Estimates from a network trained on simulations for possibly hypothetical materials (not first-principles results)

Compound & Symmetry & Case & Functional & Remark & ε(+1/0) − E$_{v}$ [eV] \\
\hline
Ca$_{6}$HfO$_{8}$ & #225 & Nb on the Hf site & ML-HSE06 & further charges may be stable & 4.35 \\
KPuP$_{2}$S$_{7}$ & #14 & K-on-S antisite & ML-HSE06 & further charges may be stable & 1.69 \\
ordered Mg$_{0.25}$Cd$_{0.75}$O & #31 & Mg self-interstitial & ML-r2SCAN with HSE06 band edges & further charges may be stable & 1.84 \\
B$_{21}$C$_{2}$ & #12 & C-on-B antisite & ML-DD-RSH-CAM & further charges may be stable & 1.82 \\